Estimates, from a fitted model

Each compound, then its ML-estimated bulk modulus [GPa]
intermetallic Au0.81Co0.19, 165
FeHfWO6, 166
Pna21 AgPCaO4, 86
LaIn4Ru, 78
Tm0.75Dy0.25, 43.5
Na2ReO3, 98
Li2ZnAsHO5, 57
Al2C0.1N0.9, 135
GdBi2BrN4, 63
potassium barium bismuth fluoride (KBa2BiF8), 49.4
mercury vanadium telluride (HgVTe3) (P-1), 33.2
Y5Se3, 69